Output of a DFT surrogate for possibly hypothetical materials (not calculations):

Nb2NiRuSn2 (space group I-42d), In on Sn's site by ML-HSE (remark: further charges may be stable) => acceptor ionization energy (0/-) 0.00 eV
junction between AlAs and MgSe0.1875S0.8125, coherently strained to (110)-oriented MgS0.8125Se0.1875 by ML-HSE06 with spin–orbit coupling (remark: this method failed a lab check) => conduction band discontinuity ΔE_c (positive if higher in MgS0.8125Se0.1875) 0.11 eV
Ag (001)/sinoite-structured Si2N2O (110) by ML-r²SCAN+rVV10 with HSE06 band edges => E_c − E_F at the interface 4.24 eV
Cu3NbTe4 (space group P-43m), Te vacancy by ML-DD-RSH-CAM (remark: further charges may be stable) => trap level E_t − E_v (+/0) 0.72 eV